Surrogate-model predictions

estimated HSE06 run on baddeleyite-type hafnium oxide, Sc–N complex (Sc_{Hf}–N_{O}) (remark: shallow levels aren't counted) finished: (1+/2-) transition level above the valence band = 2.12 eV
ML-predicted HSE06 run on 4H-silicon carbide, Cl–Ti complex (Cl_{i}–Ti_{Si}) finished: E_bind (Ti_{Si} (q = 0) + Cl_{i} (q = +1) -> (Ti_{Si}-Cl_{i}) (q = +1), positive means attraction) = 0.92 eV